Values estimated by a neural network for materials that may not exist (not simulated directly):

compound & functional & remark & formation energy [eV per atom] \\
\hline
amorphous Y43Ta22Sb19Sc16 oxide & ML-r2SCAN & a learned potential made the glass & -3.1 \\
amorphous Si-Sr-O-N (cation ratio Si:Sr = 85:15, N/(N+O) = 0.27) & ML-r2SCAN & a learned potential made the glass & -2.4 \\
amorphous As–Sb–Se (22 at.% As, 31 at.% Sb and 47 at.% Se) & ML-r2SCAN+D3 & a learned potential made the glass & -0.1 \\
amorphous Ga–Ge–S (32 at.% Ga, 7 at.% Ge and 61 at.% S) & ML-r2SCAN+D3 & a learned potential made the glass & -0.6 \\
amorphous As18Ge15S67 & ML-r2SCAN+D3 & a learned potential made the glass & -0.2 \\
amorphous Se84Ti16 oxide & ML-r2SCAN & a learned potential made the glass & -1.6 \\
amorphous Ga10Si6Se56Te28 & ML-r2SCAN+D3 & a learned potential made the glass & -0.2 \\
amorphous Si-Sc-O-N (cation ratio Si:Sc = 82:18, N/(N+O) = 0.28) & ML-r2SCAN & a learned potential made the glass & -2.4 \\
amorphous Ga–Ge–Te–Se (11 at.% Ga, 5 at.% Ge, 46 at.% Te and 38 at.% Se) & ML-r2SCAN+D3 & a learned potential made the glass & -0.1 \\
amorphous Si12Ge5Se72S11 & ML-r2SCAN+D3 & a learned potential made the glass & -0.1 \\
amorphous Ta-Si-Ti-O-N (cation ratio Ta:Si:Ti = 50:39:11, N/(N+O) = 0.17) & ML-r2SCAN & a learned potential made the glass & -2.6 \\
amorphous Si65Al20Mg15 oxide & ML-r2SCAN & a learned potential made the glass & -3.0 \\